# Neural-network predictions for real and hypothetical materials (not calculations)

We ran an ML model of the study of a defect (r²SCAN, against HSE06's band edges, with one trapped carrier's self-interaction removed) on a Zr-for-Al substitution (Zr_Al) in Al2LiPN4 (I-42m) (remark: further charges may be stable) and found that its defect's formation energy in mid-gap, under the growth that favours it is 1.40 eV. When Y2InP3 (R3m) is calculated with ML-r²SCAN+rVV10, the energy of formation is -1.23 eV/atom. We ran ML-HSE06 on the (211) face of BrTe (I4/mmm) (from the bulk band edges) and found that its ionization energy is 6.11 eV. When Pt3Si (P4/mbm) is calculated with ML-r²SCAN, the energy of formation is -0.49 eV/atom. We ran ML-r²SCAN on CsRbMn6Ge2Pd4 (P63mc) and found that its bulk modulus is 37.8 GPa. When the dilute limit of Ta doping in Sn (I4_1/amd) is calculated with ML-r²SCAN, the heat of solution from its element is 2.21 eV. We ran ML-r²SCAN on the (011) face of Ni2NMo2S12 (Pbcn) and found that its work function is 5.45 eV. When the (100) face of TiY4O8 (Pnma) is calculated with ML-r²SCAN, the surface energy is 1.06 J/m2. We ran ML-r²SCAN on the (131) face of C49 ZrSi2 and found that its work function is 4.25 eV. When Ni4H8AgAlO2 (P2_12_12_1) is calculated with ML-r²SCAN+rVV10, the mean electron mass is 1.93 m_e. When O vacancy in SrSb2O4 (Pbcm) (in the growth that favours it most) is calculated with ML-r²SCAN with HSE06 band edges (remark: further charges may be stable), the formation energy with Fermi level in mid gap is 1.11 eV. When Ni2B deposited on CdTe (110) is calculated with ML-r²SCAN, the interface energy is 1.42 J/m². We ran ML-r²SCAN with HSE06's shift on amorphous indium-gallium-silicon-sulfur (12 at.% In, 5 at.% Ga, 16 at.% Si and 67 at.% S) (remark: a learned potential made the glass; this method failed a lab check) and found that its predicted Tauc gap is 2.49 eV. We ran ML-r²SCAN+rVV10 on an Os (10-10) contact to single-layer PbI2 and found that its unrelaxed work of separation is 0.85 J/m². When GaAgSiSe4 (I-4) is calculated with ML-r²SCAN+rVV10, the energy of formation is -0.52 eV/atom. When V4Sc2Hf4C9 (P-3) is calculated with ML-r²SCAN, the energy of formation is -0.78 eV/atom.